At the ML-r²SCAN level, La6NaGa5 (Cmmm) shows a C44 of 34.2 GPa. At the ML-r²SCAN level, Zn3Pt4Si2 (P-3m1) shows a ħω_p (intraband, unscreened) of 6.40 eV.